Estimates for ideal, clean interfaces

| compound | theory | remark | work of separation W_sep [J/m^2] |
|---|---|---|---|
| Fd-3m TiW(110) [bcc (110)] on P6/mmm TaB2(10-12) | ML-estimated r2SCAN+rVV10 | - | 4.65 |
| Sb2Te3(0001) covered by Ni2Ge(101) | ML-estimated r2SCAN+rVV10 | this method failed a lab check: work of separation | 1.16 |